Estimates, from a fitted model

ML-estimated rigidity modulus [GPa]
SnH2 [P42/mnm]: 9.5
S12Si3C4: 6.2
Pr3GdNi5: 21.6
Rh$_7$Co: 140
InSb$_3$Pd$_5$: 32.4
PrP$_2$In: 38.2
Sr$_2$Hf$_{0.95}$Ti$_{0.05}$O$_4$: 73
RhGaHf$_4$CeC$_5$: 99
VDySe$_4$: 20.5
CoTa$_2$C: 111
FeNbSiO$_6$: 65
Cr$_2$S$_5$: 45.1
CoMgSr: 15.9
HfAlZr$_3$N: 84
BrCl3: 4.41
Ba$_{0.92}$Ni$_4$Ge$_{1.86}$Sn$_{10.14}$: 38.4
La$_2$Si$_3$O$_9$: 41.4
TaEu$_3$NaS$_6$: 27.6
CeMnPd4: 50
Hf$_{0.94}$Zr$_{0.06}$Si$_2$: 100
Zr2SnGe: 60
Zr$_2$Ho$_2$S$_7$ [Fd-3m, #227]: 41.1
Ti$_3$La$_{0.06}$Sc$_{1.04}$B$_{1.8}$: 77
Yb$_2$Si$_3$Ge$_2$O$_{13}$: 68
Zr$_4$Sb$_{2.2}$Sn$_{9.8}$: 46.5
AlOF2: 81
Mg$_{2.43}$Fe$_{0.47}$Sr$_{0.09}$Ca$_{0.03}$Al$_{1.98}$Ti$_3$O$_{12}$ [Ia-3d, #230]: 85
V2Sb3Cl3O8: 22.9
Mn$_3$In$_2$Cl$_3$O$_{12}$: 21.4
Al$_2$La$_2$CeSr$_2$O$_{10}$: 76
Tb$_6$AlSi$_2$AgO$_{15}$: 62
NiMg$_2$Se$_3$ [P-3m1, #164]: 30.6